{"formula": "SeOF2", "sg": "P21", "xc": "ML-r2SCAN+rVV10", "Debye-averaged speed of sound [km s⁻¹]": 1.80}
{"formula": "ScCuHg", "sg": "#216", "xc": "ML-r2SCAN", "Debye-averaged speed of sound [km s⁻¹]": 2.23}